{"formula": "largely disordered Sc₃La electrode on a-HfO₂", "xc": "ML-r²SCAN", "remark": "a learned potential made the glass", "work of separation W_sep without relaxation [J/m2]": 4.22}
{"formula": "IrY electrode on a-ZrO₂", "xc": "ML-r²SCAN", "remark": "a learned potential made the glass", "work of separation W_sep without relaxation [J/m2]": 3.56}
{"formula": "Ta₃Pd electrode on a-HfO₂", "xc": "ML-r²SCAN", "remark": "a learned potential made the glass", "work of separation W_sep without relaxation [J/m2]": 2.92}
{"formula": "Nb₃Ba electrode on a-ZrO₂", "xc": "ML-r²SCAN", "remark": "a learned potential made the glass", "work of separation W_sep without relaxation [J/m2]": 2.45}
{"formula": "LaPt on amorphous Al2O3 with 4.5 O/nm² between them", "xc": "ML-r²SCAN", "remark": "a learned potential made the glass", "work of separation W_sep without relaxation [J/m2]": 2.79}
{"formula": "crystalline NbZrN₂ electrode on a-Al₂O₃, with 7 O/nm² at the interface", "xc": "ML-r²SCAN", "remark": "a learned potential made the glass", "work of separation W_sep without relaxation [J/m2]": 3.96}
{"formula": "crystalline W₃MoC₄ electrode on a-HfO₂", "xc": "ML-r²SCAN", "remark": "a learned potential made the glass", "work of separation W_sep without relaxation [J/m2]": 1.62}
{"formula": "largely disordered TiZn electrode on a-Al₂O₃", "xc": "ML-r²SCAN", "remark": "a learned potential made the glass", "work of separation W_sep without relaxation [J/m2]": 2.92}
{"formula": "Bi₃Mg electrode on a-HfO₂", "xc": "ML-r²SCAN", "remark": "a learned potential made the glass", "work of separation W_sep without relaxation [J/m2]": 1.21}
{"formula": "largely disordered Mo₃Ca electrode on a-ZrO₂", "xc": "ML-r²SCAN", "remark": "a learned potential made the glass", "work of separation W_sep without relaxation [J/m2]": 3.93}
{"formula": "Ag₃Co electrode on a-HfSiO₄", "xc": "ML-r²SCAN", "remark": "a learned potential made the glass", "work of separation W_sep without relaxation [J/m2]": 0.35}
{"formula": "LuTi electrode on a-Al₂O₃", "xc": "ML-r²SCAN", "remark": "a learned potential made the glass", "work of separation W_sep without relaxation [J/m2]": 4.00}
{"formula": "crystalline Ir3Os on amorphous Al2O3 with 4.5 O/nm² between them", "xc": "ML-r²SCAN", "remark": "a learned potential made the glass", "work of separation W_sep without relaxation [J/m2]": 1.45}
{"formula": "Sb₃Ca electrode on a-HfO₂", "xc": "ML-r²SCAN", "remark": "a learned potential made the glass", "work of separation W_sep without relaxation [J/m2]": 1.55}
{"formula": "largely disordered TiZr electrode on a-Al₂O₃", "xc": "ML-r²SCAN", "remark": "a learned potential made the glass", "work of separation W_sep without relaxation [J/m2]": 4.36}
{"formula": "LaSr electrode on a-SiO₂", "xc": "ML-r²SCAN", "remark": "a learned potential made the glass", "work of separation W_sep without relaxation [J/m2]": 3.03}
{"formula": "Sr₃Ir electrode on a-SiO₂", "xc": "ML-r²SCAN", "remark": "a learned potential made the glass", "work of separation W_sep without relaxation [J/m2]": 2.38}
{"formula": "Fe3Ta on amorphous Al2O3", "xc": "ML-r²SCAN", "remark": "a learned potential made the glass", "work of separation W_sep without relaxation [J/m2]": 2.49}
{"formula": "MoTa electrode on a-HfO₂", "xc": "ML-r²SCAN", "remark": "a learned potential made the glass", "work of separation W_sep without relaxation [J/m2]": 3.02}
{"formula": "crystalline Au₃Cu electrode on a-ZrO₂", "xc": "ML-r²SCAN", "remark": "a learned potential made the glass", "work of separation W_sep without relaxation [J/m2]": 0.56}
{"formula": "crystalline Zr3MoC4 on amorphous HfO2", "xc": "ML-r²SCAN", "remark": "a learned potential made the glass", "work of separation W_sep without relaxation [J/m2]": 1.80}
{"formula": "Pb₃Au electrode on a-HfO₂", "xc": "ML-r²SCAN", "remark": "a learned potential made the glass", "work of separation W_sep without relaxation [J/m2]": 0.28}
{"formula": "Pt₃Sn electrode on a-ZrO₂", "xc": "ML-r²SCAN", "remark": "a learned potential made the glass", "work of separation W_sep without relaxation [J/m2]": 1.05}
{"formula": "crystalline TaTiC₂ electrode on a-Al₂O₃", "xc": "ML-r²SCAN", "remark": "a learned potential made the glass", "work of separation W_sep without relaxation [J/m2]": 1.22}
{"formula": "crystalline Cd₃Zr electrode on a-Al₂O₃", "xc": "ML-r²SCAN", "remark": "a learned potential made the glass", "work of separation W_sep without relaxation [J/m2]": 1.61}
{"formula": "Zr₃Mo electrode on a-ZrO₂", "xc": "ML-r²SCAN", "remark": "a learned potential made the glass", "work of separation W_sep without relaxation [J/m2]": 3.97}
{"formula": "Ba₃Zr electrode on a-SiO₂", "xc": "ML-r²SCAN", "remark": "a learned potential made the glass", "work of separation W_sep without relaxation [J/m2]": 2.95}
{"formula": "crystalline Zr₃Cr electrode on a-HfSiO₄, with 7 O/nm² at the interface", "xc": "ML-r²SCAN", "remark": "a learned potential made the glass", "work of separation W_sep without relaxation [J/m2]": 2.07}
{"formula": "crystalline Zr₃TiN₄ electrode on a-Al₂O₃, with 4.5 O/nm² at the interface", "xc": "ML-r²SCAN", "remark": "a learned potential made the glass", "work of separation W_sep without relaxation [J/m2]": 4.34}
{"formula": "Au₃Ta electrode on a-ZrO₂", "xc": "ML-r²SCAN", "remark": "a learned potential made the glass", "work of separation W_sep without relaxation [J/m2]": 1.03}
{"formula": "Cr₃Ti electrode on a-HfO₂", "xc": "ML-r²SCAN", "remark": "a learned potential made the glass", "work of separation W_sep without relaxation [J/m2]": 3.42}
{"formula": "La3Tl on amorphous SiO2", "xc": "ML-r²SCAN", "remark": "a learned potential made the glass", "work of separation W_sep without relaxation [J/m2]": 2.49}